crystal & space group & system & functional & remark & result \\
\hline
amorphous HfO2/crystalline W3Rh interface & - & - & ML-r²SCAN & a learned potential made the glass; this method failed a lab check & Φ_m,eff 4.16 eV \\
amorphous HfO2/CuHf interface & - & - & ML-r²SCAN & a learned potential made the glass & unrelaxed W_sep 3.43 J/m2 \\
ScNi2Ga–3C-SiC(110) interface & - & - & ML-r2SCAN with HSE06 band edges & this method failed a lab check & n-type Schottky barrier 0.55 eV \\
monoclinic Mn(NH3)2Cl2 & C2/m, #12 & - & ML-r2SCAN+U+rVV10 & - & predicted band gap 4.00 eV \\
body-centered cubic Na(110)/cubic CoAl(100) & - & - & ML-r2SCAN+rVV10 & this method failed a lab check & W_sep 1.71 J/m2 \\
monoclinic Cu3TeSe2Si2 & C2, #5 & - & ML-HSE06 & - & predicted band gap 0.13 eV \\
K0.5Ag0.5Nb0.75Sb0.25O3/AgNb0.25Ta0.75O3 interface, coherently strained to (001)-oriented K0.5Ag0.5NbO3 & - & - & an ML model of a dielectric-dependent hybrid + spin-orbit coupling & this method failed a lab check & barrier height for holes going from K0.5Ag0.5Nb0.75Sb0.25O3 to AgTa0.75Nb0.25O3 -0.47 eV \\
LiInS2 & I-42d & In vacancy & ML-r2SCAN with HSE06 band edges & further charges may be stable & ε(1+/0) − E_v 1.40 eV \\
monoclinic GaVO4 & P2/c, #13 & - & ML-r2SCAN+U & - & m_h 2.26 m₀ \\
LiAuSi & F-43m & - & ML-PBEsol & - & bulk modulus K 83 GPa \\
trigonal Co9ReO4(OH)17 & P3m1, #156 & - & ML-r2SCAN+U & - & G-modulus 26.8 GPa \\
rhombohedral ordered In0.5Al0.5BO3 & R-3, #148 & - & ML-r²SCAN & - & G-modulus 108 GPa \\